Estimates, from a fitted model

For each compound: ML-estimated enthalpy of formation [eV/atom]; ML-estimated volume per atom [Å³]
PdSb3: -0.28, 24.7
Fe0.1Bi0.9SI: -0.39, 30.4
Sm3Mn3Zn2Ag9O17: -1.6, 13.32
Ga3LiS5: -1.1, 20.9
O2PbRb: -1.3, 18.19
IMn2: -0.30, 22.7
B2NdO7Ta: -3.2, 11.53
Rb4Ge24: -0.08, 23.7